formula & symmetry & functional & theoretical maximum power conversion efficiency of a 0.5 μm thick solar cell from direct absorption [%] \\
\hline
Br$_{12}$CsLi$_4$RbSb$_2$ & #148 & ML-r2SCAN shifted to the HSE06 gap + spin-orbit coupling & 2.7 \\
Ag$_2$F$_6$Ge & #12 & ML-r2SCAN shifted to the HSE06 gap & 0.1 \\
BrH$_{16}$NO$_2$SZn$_{16}$ & #2 & ML-r2SCAN+rVV10 shifted to the HSE06 gap & 10.2 \\
Br$_4$Cl$_8$Cu$_3$H$_6$ & #29 & ML-r2SCAN+rVV10 shifted to the HSE06 gap & 11.2 \\
monoclinic Sm3ScNb2Mo3O15 & P21/c & ML-r2SCAN+U shifted to the HSE06 gap & 20.2 \\
CuFr$_2$Po$_2$ & #71 & ML-r2SCAN shifted to the HSE06 gap + spin-orbit coupling & 13.8 \\
Sb$_2$ScSe$_6$Tl$_3$ & #12 & ML-r2SCAN shifted to the HSE06 gap + spin-orbit coupling & 11.7 \\
Ca3Al2O8 & R-3m & ML-r2SCAN+U shifted to the HSE06 gap & 0.1 \\
B$_2$Ba$_4$Ge$_3$O$_{12}$ & #9 & ML-r2SCAN shifted to the HSE06 gap & 0.1 \\
C16H16ClNO2S & P-1 & ML-r2SCAN+rVV10 shifted to the HSE06 gap & 0.0 \\
Al$_6$HfO$_{18}$Sr$_7$ & #148 & ML-r2SCAN shifted to the HSE06 gap & 0.1 \\
Cl$_4$Cs$_5$I & #71 & ML-r2SCAN+rVV10 shifted to the HSE06 gap & 0.0 \\
F$_6$InScSn & #156 & ML-r2SCAN+rVV10 shifted to the HSE06 gap & 0.0 \\
Be$_5$Cs$_2$F$_{21}$Rb$_9$ & #5 & ML-r2SCAN shifted to the HSE06 gap & 0.1 \\
CICl2 & P-1 & ML-r2SCAN+U+rVV10 shifted to the HSE06 gap & 0.3 \\
Cs$_4$HSb & #15 & ML-r2SCAN+rVV10 shifted to the HSE06 gap & 23.5 \\